1. interface of PbTiO3 with KxNa1−xSbO3 (x = 0.5) grown on YScO3(001): an ML model of a dielectric-dependent hybrid with spin–orbit coupling (remark: this method failed a lab check) band offset CBM(K0.5Na0.5SbO3) − CBM(PbTiO3) -1.82 eV
2. interface of β-Al0.75In0.5Ga0.75O3 with β-Al1.25In0.25Ga0.5O3 grown on β-AlIn0.5Ga0.5O3(001): an ML model of a dielectric-dependent hybrid with spin–orbit coupling (remark: this method failed a lab check) band offset CBM(β-Al1.25In0.25Ga0.5O3) − CBM(β-Al0.75In0.5Ga0.75O3) 0.55 eV
3. interface of KTaO3 with CaZrxTi1−xO3 (x = 0.75) grown on NaTaO3(001): an ML model of a dielectric-dependent hybrid with spin–orbit coupling (remark: this method failed a lab check) band offset CBM(CaZr0.75Ti0.25O3) − CBM(KTaO3) 1.18 eV
4. interface of CaZrO3 with LaAlxSc1−xO3 (x = 0.5) grown on LaScO3(001): an ML model of a dielectric-dependent hybrid with spin–orbit coupling (remark: this method failed a lab check) band offset CBM(LaAl0.5Sc0.5O3) − CBM(CaZrO3) 0.58 eV
5. interface of LaScxIn1−xO3 (x = 0.75) with BaxPb1−xTiO3 (x = 0.5) grown on PbHfO3(001): an ML model of a dielectric-dependent hybrid with spin–orbit coupling (remark: this method failed a lab check) band offset CBM(Ba0.5Pb0.5TiO3) − CBM(LaSc0.75In0.25O3) -3.00 eV
6. interface of Y0.5Bi0.5Al0.25In0.75O3 with NaTaxNb1−xO3 (x = 0.25) grown on NaNbO3(001): an ML model of a dielectric-dependent hybrid with spin–orbit coupling (remark: this method failed a lab check) band offset CBM(NaTa0.25Nb0.75O3) − CBM(Y0.5Bi0.5Al0.25In0.75O3) -1.49 eV
7. interface of SrHfO3 with LaInO3 grown on YSc0.25In0.75O3(001): an ML model of a dielectric-dependent hybrid with spin–orbit coupling (remark: this method failed a lab check) band offset CBM(LaInO3) − CBM(SrHfO3) -0.75 eV
8. interface of β-(AlxGa1−x)2O3 (x = 0.25) with β-AlInxGa1−xO3 (x = 0.5) grown on β-Al0.25Ga1.75O3(010): an ML model of a dielectric-dependent hybrid with spin–orbit coupling (remark: this method failed a lab check) band offset CBM(β-AlIn0.5Ga0.5O3) − CBM(β-Al0.5Ga1.5O3) -0.49 eV
9. interface of CaxPb1−xHfO3 (x = 0.5) with Ba0.5Pb0.5Zr0.75Ge0.25O3 grown on BaZr0.75Sn0.25O3(001): an ML model of a dielectric-dependent hybrid with spin–orbit coupling (remark: this method failed a lab check) band offset CBM(Ba0.5Pb0.5Zr0.75Ge0.25O3) − CBM(Ca0.5Pb0.5HfO3) -0.33 eV
10. interface of β-(AlxGa1−x)2O3 (x = 0.25) with β-AlInxGa1−xO3 (x = 0.5) grown on β-In0.5Ga1.5O3(010): an ML model of a dielectric-dependent hybrid with spin–orbit coupling (remark: this method failed a lab check) band offset CBM(β-AlIn0.5Ga0.5O3) − CBM(β-Al0.5Ga1.5O3) -0.23 eV
11. interface of KxAg1−xNbO3 (x = 0.5) with SrTiO3 grown on SrTiO3(001): an ML model of a dielectric-dependent hybrid with spin–orbit coupling (remark: this method failed a lab check) band offset CBM(SrTiO3) − CBM(K0.5Ag0.5NbO3) 0.60 eV
12. AgNbO3/LaAlO3 on PbTiO3(001): an ML model of a dielectric-dependent hybrid with spin–orbit coupling (remark: this method failed a lab check) band offset CBM(LaAlO3) − CBM(AgNbO3) 2.36 eV
13. β-Al1.5Ga0.5O3/β-Al0.75In0.25GaO3 on β-Al0.25Ga1.75O3(001): an ML model of a dielectric-dependent hybrid with spin–orbit coupling (remark: this method failed a lab check) band offset CBM(β-Al0.75In0.25GaO3) − CBM(β-Al1.5Ga0.5O3) -0.87 eV
14. interface of β-(AlxGa1−x)2O3 (x = 0.75) with β-Al0.5In0.25Ga1.25O3 grown on β-Ga2O3(001): an ML model of a dielectric-dependent hybrid with spin–orbit coupling (remark: this method failed a lab check) band offset CBM(β-Al0.5In0.25Ga1.25O3) − CBM(β-Al1.5Ga0.5O3) -1.07 eV
15. interface of La0.5Y0.5Al0.25Sc0.75O3 with CaxPb1−xSnO3 (x = 0.5) grown on SrTiO3(001): an ML model of a dielectric-dependent hybrid with spin–orbit coupling (remark: this method failed a lab check) band offset CBM(Ca0.5Pb0.5SnO3) − CBM(La0.5Y0.5Al0.25Sc0.75O3) -2.25 eV
16. interface of β-AlInxGa1−xO3 (x = 0.5) with β-(AlxGa1−x)2O3 (x = 0.25) grown on β-Ga2O3(001): an ML model of a dielectric-dependent hybrid with spin–orbit coupling (remark: this method failed a lab check) band offset CBM(β-Al0.5Ga1.5O3) − CBM(β-AlIn0.5Ga0.5O3) 0.24 eV